Surrogate-model predictions.

We ran ML-r2SCAN with HSE06 band edges on the point defect H_i in zinc silicate (Zn2SiO4) (space group I-42d, tetragonal) (growth conditions giving the lowest defect formation energy) (remark: further charges may be stable) and found that its formation energy with the Fermi level at midgap is 0.51 eV. We ran ML-r2SCAN+rVV10 with HSE06 band edges on Mg on La's site in LaBi3Se6 (space group P21/m) (in the growth that favours it most) (remark: further charges may be stable) and found that its formation energy with the Fermi level at midgap is 0.82 eV. We ran ML-r2SCAN with HSE06 band edges on the point defect N_Ge in Ge7Si25 (space group P1, triclinic) (growth conditions giving the lowest defect formation energy) (remark: further charges may be stable) and found that its formation energy with the Fermi level at midgap is 3.70 eV. We ran ML-r2SCAN with HSE06 band edges on the point defect Mg_Al in Ga2AlN3 (space group Imm2, orthorhombic) (growth conditions giving the lowest defect formation energy) (remark: further charges may be stable) and found that its formation energy with the Fermi level at midgap is 0.96 eV. When the point defect V_Y in yttrium borate (YBO3) (space group C2/c, monoclinic) (growth conditions giving the lowest defect formation energy) is calculated with ML-r2SCAN with HSE06 band edges (remark: further charges may be stable), the formation energy with the Fermi level at midgap is 0.91 eV. When S vacancy in Rb2US4 (space group I4/mmm) (in the growth that favours it most) is calculated with ML-r2SCAN+rVV10 with HSE06 band edges (remark: further charges may be stable), the formation energy with the Fermi level at midgap is 0.20 eV. When interstitial Gd in Gd3ScO6 (space group Ia-3) (in the growth that favours it most) is calculated with ML-r2SCAN with HSE06 band edges (remark: further charges may be stable), the formation energy with the Fermi level at midgap is -0.64 eV. When Te vacancy in Mg5Se4Te (space group Immm) (in the growth that favours it most) is calculated with ML-r2SCAN with HSE06 band edges (remark: further charges may be stable), the formation energy with the Fermi level at midgap is 0.03 eV. When the point defect Sn_Sb in silver antimony sulfide (AgSbS2) (space group C2/c, monoclinic) (growth conditions giving the lowest defect formation energy) is calculated with ML-r2SCAN with HSE06 band edges (remark: further charges may be stable), the formation energy with the Fermi level at midgap is 0.41 eV. We ran an ML model of the study of a defect (r2SCAN+rVV10, against HSE06's band edges) on Zn on Mg's site in MgAlSbTe (space group R3m) (remark: further charges may be stable) and found that its defect formation energy at mid-gap under the most favorable growth conditions is 0.07 eV. When the point defect Ba_Zr in MgZrN2 (space group R-3m, rhombohedral) (growth conditions giving the lowest defect formation energy) is calculated with ML-r2SCAN with HSE06 band edges (remark: further charges may be stable), the formation energy with the Fermi level at midgap is 6.08 eV. When N on S's site in GeSiS4 (space group I-4) (in the growth that favours it most) is calculated with ML-r2SCAN with HSE06 band edges (remark: further charges may be stable), the formation energy with the Fermi level at midgap is 2.38 eV. We ran ML-r2SCAN with HSE06 band edges on the point defect Ti_Mg in SrMg2S3 (space group P-3m1, trigonal) (growth conditions giving the lowest defect formation energy) (remark: further charges may be stable) and found that its formation energy with the Fermi level at midgap is 0.05 eV. We ran an ML model of the study of a defect (r2SCAN, against HSE06's band edges) on interstitial Ir in Sc3IrO6 (space group R-3) (remark: further charges may be stable) and found that its defect formation energy at mid-gap under the most favorable growth conditions is 5.46 eV. When the point defect Pd_i in calcium pyrotantalate (Ca2Ta2O7) (space group Fd-3m, cubic) is calculated with an ML model of the study of a defect (r2SCAN, against HSE06's band edges) (remark: further charges may be stable), the defect formation energy at mid-gap under the most favorable growth conditions is 3.63 eV. When interstitial O in BaTc(PO4)2 (space group C2/m) (in the growth that favours it most) is calculated with ML-r2SCAN with HSE06 band edges (remark: further charges may be stable), the formation energy with the Fermi level at midgap is 2.73 eV. We ran ML-r2SCAN with HSE06 band edges on the point defect V_Zn in HgZnSe2 (space group C2/c, monoclinic) (growth conditions giving the lowest defect formation energy) (remark: further charges may be stable) and found that its formation energy with the Fermi level at midgap is 0.96 eV. When the point defect V_O in Ge3O4 (space group P4_2/mbc, tetragonal) (growth conditions giving the lowest defect formation energy) is calculated with ML-r2SCAN with HSE06 band edges (remark: further charges may be stable), the formation energy with the Fermi level at midgap is 1.72 eV. We ran ML-r2SCAN with HSE06 band edges on the point defect Ag_Cd in CdZn4Se5 (space group I-4m2, tetragonal) (growth conditions giving the lowest defect formation energy) (remark: further charges may be stable) and found that its formation energy with the Fermi level at midgap is 0.22 eV. When interstitial Ni in BeCN2 (space group I-4m2) is calculated with an ML model of the study of a defect (r2SCAN, against HSE06's band edges) (remark: further charges may be stable), the defect formation energy at mid-gap under the most favorable growth conditions is 3.69 eV. We ran an ML model of the study of a defect (r2SCAN, against HSE06's band edges) on the point defect F_i in SrCa5O6 (space group C2/m, monoclinic) (remark: further charges may be stable) and found that its defect formation energy at mid-gap under the most favorable growth conditions is 2.09 eV. When the point defect H_i in cadmium silicon arsenide (CdSiAs2) (space group I-42d, tetragonal) is calculated with an ML model of the study of a defect (r2SCAN, against HSE06's band edges) (remark: further charges may be stable), the defect formation energy at mid-gap under the most favorable growth conditions is 1.69 eV. When the point defect V_Fe in DyGaFe2Te6 (space group P2_1/m, monoclinic) (growth conditions giving the lowest defect formation energy) is calculated with ML-r2SCAN with HSE06 band edges (remark: further charges may be stable), the formation energy with the Fermi level at midgap is 0.62 eV. We ran ML-r2SCAN with HSE06 band edges on the point defect Sn_Nb in niobium pentoxide (Nb2O5) (space group C2/c, monoclinic) (growth conditions giving the lowest defect formation energy) (remark: further charges may be stable) and found that its formation energy with the Fermi level at midgap is 0.60 eV. When the point defect V_Si in SrSi2O2N2 (space group Pbcn, orthorhombic) (growth conditions giving the lowest defect formation energy) is calculated with ML-r2SCAN with HSE06 band edges (remark: further charges may be stable), the formation energy with the Fermi level at midgap is 7.96 eV. When the point defect S_i in sodium disilicate (Na2Si2O5) (space group P312, trigonal) (growth conditions giving the lowest defect formation energy) is calculated with ML-r2SCAN+rVV10 with HSE06 band edges (remark: further charges may be stable), the formation energy with the Fermi level at midgap is 3.16 eV. We ran ML-r2SCAN with HSE06 band edges on interstitial O in Zr2N2O (space group P63/mmc) (in the growth that favours it most) (remark: further charges may be stable) and found that its formation energy with the Fermi level at midgap is 3.45 eV. We ran ML-r2SCAN+rVV10 with HSE06 band edges on the point defect N_Te in cadmium telluride (CdTe) (space group P6_3mc, hexagonal) (growth conditions giving the lowest defect formation energy) (remark: further charges may be stable) and found that its formation energy with the Fermi level at midgap is 2.80 eV. When the point defect Gd_Ag in RbAg3S2 (space group C2/m, monoclinic) (growth conditions giving the lowest defect formation energy) is calculated with ML-r2SCAN with HSE06 band edges (remark: further charges may be stable), the formation energy with the Fermi level at midgap is 1.39 eV. When the point defect V_P in rhodium phosphate (RhPO4) (space group P4/mmm, tetragonal) (growth conditions giving the lowest defect formation energy) is calculated with ML-r2SCAN+rVV10 with HSE06 band edges (remark: further charges may be stable), the formation energy with the Fermi level at midgap is 4.35 eV. We ran ML-r2SCAN with HSE06 band edges on the point defect F_i in BiFe2O4F (space group P3_2, trigonal) (growth conditions giving the lowest defect formation energy) (remark: further charges may be stable) and found that its formation energy with the Fermi level at midgap is 0.88 eV. We ran ML-r2SCAN with HSE06 band edges on Pb on Tl's site in KTlO2 (space group R-3m) (in the growth that favours it most) (remark: further charges may be stable) and found that its formation energy with the Fermi level at midgap is -0.77 eV.